Estimates for ideal, clean interfaces

compound & functional & remark & work of separation [J/m²] \\
\hline
tetragonal TaO$_{2}$(100)/orthorhombic NdBO$_{3}$(101) interface & estimated r²SCAN+rVV10 & this method failed a lab check: work of separation & 1.13 \\
Im-3m Ta(100) on F-43m LiAlGe(110) & estimated r²SCAN+rVV10 & this method failed a lab check: work of separation & 3.01 \\
tetragonal Ba$_{3}$TiS$_{5}$(001)/hexagonal LaSeF(10$\bar{1}$0) interface & estimated r²SCAN+rVV10 & - & 0.88 \\
hexagonal Zr$_{5}$Al$_{3}$C(10$\bar{1}$0)/γ-Ni(110) interface & estimated r²SCAN+rVV10 & - & 4.23 \\
Fm-3m ErSb(100) on R-3m BaTiF6(11-20) & estimated r²SCAN+rVV10 & this method failed a lab check: work of separation & 0.57 \\
body-centered cubic Ta(110)/oP$_{10}$-CrB$_{4}$(100) interface & estimated r²SCAN+rVV10 & - & 7.74 \\
hexagonal Hf(10$\bar{1}$1)/hexagonal TaS$_{2}$(0001) interface & estimated r²SCAN+rVV10 & - & 3.8 \\
cubic TiRu(110)/cubic CdSe(111)A interface & estimated r²SCAN+rVV10 & this method failed a lab check: work of separation & 1.85 \\